CuZn(110) on KTaO3(110) (cubic perovskite structure) was studied in ML-r²SCAN+rVV10 with HSE06 band edges, where its electron injection barrier equals -0.34 eV.